Estimated by a model fitted to DFT

surrogate HSE06 gives substitutional W on the Al site and Ti occupying one Al site on neighbouring sites in alpha-Al2O3 a binding energy for Ti_Al(0) + W_Al(+1) → Ti_Al–W_Al(+1) of 0.29 eV.
ML-estimated HSE06 predicts that Ag on Zn's site next to Si on Zn's site in zinc-blende ZnTe has a pair binding energy at total charge -1 of 0.21 eV.
ML-HSE06 predicts that the Zr_Sr-Na_i complex in tetragonal SrTiO3 has a charge-neutral pair binding energy of 0.11 eV.
ML-estimated HSE06 predicts that interstitial oxygen beside arsenic at an oxygen site in monoclinic HfO2 [P21/c] (remark: shallow levels aren't counted) has a -1/-3 level relative to the VBM of 3.45 eV.
ML-predicted r2SCAN predicts that Bi migration by the vacancy mechanism in SiC [F-43m] (3C, on Si's site, paired with a vacancy of Si, charge -2) has an activation energy for migration of 3.73 eV.
ML-estimated HSE06 gives the Ca_C-Sc_C pair in diamond a binding energy for Ca_C(-1) + Sc_C(-1) → Ca_C–Sc_C(-2) of 2.49 eV.
ML-HSE06 predicts that the Zr interstitial in the +1 charge state in Si (diamond-cubic) has an activation energy for migration of 2.43 eV.
estimated HSE06 predicts that interstitial Li beside substitutional P on the La sublattice in hexagonal La2O3 has a binding energy (positive if they attract) (P_La(-3) + Li_i(0) → P_La–Li_i(-3)) of 1.44 eV.
surrogate r2SCAN predicts that the +1 state of Cr on interstitial sites in rutile GeO2 has a migration enthalpy of 0.52 eV.
ML-HSE06 gives interstitial H next to interstitial Ni in rock-salt MgO (remark: shallow levels aren't counted) a position of the +1/-1 level above the VBM of 4.99 eV.
surrogate HSE06 gives interstitial Co and Se substituting for O side by side in rutile SnO2 [P42/mnm] (remark: shallow levels aren't counted) an energy of the +2/+1 transition above the valence band top of 2.12 eV.
estimated HSE06 predicts that the Cl_O-S_O pair in monoclinic ZrO2 [P21/c] has a binding energy (positive if they attract) (Cl_O(-1) + S_O(0) → Cl_O–S_O(-1)) of 0.5 eV.